These calculated values have been blurred a little, so none is exact

formula & space group & system & theory & binding energy for Sr_Hf(-2) + v_O(+2) → Sr_Hf–v_O(0) [eV] \\
\hline
HfO2 & Pca21 & O vacancy beside Sr in place of one Hf atom & approximate HSE06 & 2.63 \\